Surrogate-model predictions for materials that may not exist (not first-principles results):

| Crystal | Space group | Case | Method | Defect formation energy [eV] |
|---|---|---|---|---|
| ordered Hf₀.₂Zr₀.₆Ti₀.₂N | Imm2 | neutral N-site vacancy (V_N), N-rich conditions | ML-PBEsol | 3.1 |
| intermetallic SrZn₅ | P6/mmm | neutral Zn-site vacancy (V_Zn), Zn-rich conditions | ML-r²SCAN | 0.7 |
| Ti4AuB7 | P-3m1 | neutral Au vacancy, Au-rich | ML-r²SCAN | 0.8 |
| rubidium bichromate | C2/c | neutral Rb-site vacancy (V_Rb), Rb-rich conditions | ML-r2SCAN+U | 6.1 |
| Ba₄Ga₂Bi₂Sb₂Se₁₃ | P2₁/c | neutral Se-site vacancy (V_Se), Se-rich conditions | ML-r2SCAN+rVV10 | 1.8 |
| Ca₂Sc₃V₂Ge₈ (calcium scandium vanadium germanide) | Imm2 | neutral Ge-site vacancy (v_Ge), Ge-rich conditions | ML-r²SCAN | 1.1 |
| intermetallic CaPt₂Zn₄ | I4/mmm | neutral Zn-site vacancy (V_Zn), Zn-rich conditions | ML-r²SCAN | 0.9 |
| Pb₅Sb₃O₁₂F | P6₃/m | neutral Sb-site vacancy (V_Sb), Sb-rich conditions | ML-r²SCAN | 8.2 |
| ZnAl₂P₂S | Imm2 | neutral S-site vacancy (V_S), S-rich conditions | ML-r²SCAN | 4.3 |
| La₂Rh₃CuAs₄ (lanthanum rhodium copper arsenide) | P4̄m2 | neutral La-site vacancy (V_La), La-rich conditions | ML-r²SCAN | 4.7 |
| HfTi2FePO9 | Pm | neutral O vacancy, O-rich | ML-r2SCAN+U | 5.0 |
| Mn₃Fe₈O₁₆ (manganese iron oxide) | Ama2 | neutral O-site vacancy (V_O), O-rich conditions | ML-r2SCAN+U | 3.3 |
| ordered Sr₀.₇₅Ca₀.₂₅Au₂O₄ | Pca2₁ | neutral Ca-site vacancy (V_Ca), Ca-rich conditions | ML-r²SCAN | 9.7 |
| La₄SiBr₆ | Pbam | neutral Br-site vacancy (V_Br), Br-rich conditions | ML-r2SCAN+rVV10 | 3.9 |
| ordered La₃Mg₀.₅Zn₀.₅ | I4/mmm | neutral La-site vacancy (V_La), La-rich conditions | ML-r²SCAN | 1.3 |
| La₂Pd₂S₅ (lanthanum palladium sulfide) | P4₂/m | neutral S-site vacancy (V_S), S-rich conditions | ML-r2SCAN+rVV10 | 2.5 |
| Mn3CuSe8O28 | Cmc21 | neutral O vacancy, O-rich | ML-r2SCAN+U | 0.4 |
| intermetallic Y₂Au₃Mn₅ | Cmc2₁ | neutral Y-site vacancy (V_Y), Y-rich conditions | ML-r²SCAN | 3.0 |
| intermetallic MnIr₃ | Cmmm | neutral Ir-site vacancy (V_Ir), Ir-rich conditions | ML-r²SCAN | 1.9 |
| In5As3Te3 | P1 | neutral Te vacancy, Te-rich | ML-r²SCAN | 1.7 |
| wurtzite-stannite Li₂CdGeS₄ | - | neutral S-site vacancy (V_S), S-rich conditions | ML-r2SCAN+rVV10 | 2.3 |
| KBa₄SiTe₄ | Pban | neutral Te-site vacancy (V_Te), Te-rich conditions | ML-r²SCAN | 4.2 |
| Ca₂NiCuP₂ (calcium nickel copper phosphide) | P6̄m2 | neutral Cu-site vacancy (V_Cu), Cu-rich conditions | ML-r²SCAN | 0.7 |
| intermetallic CoIn₃ | P4₂/mnm | neutral In-site vacancy (V_In), In-rich conditions | ML-r²SCAN | 1.0 |